Machine-learning estimates, not calculations

We ran ML-estimated r2SCAN+rVV10 on zirconium diboride (0001) deposited on aluminum (110) and found that its work of separation (WoS) is 3.7 J/m2.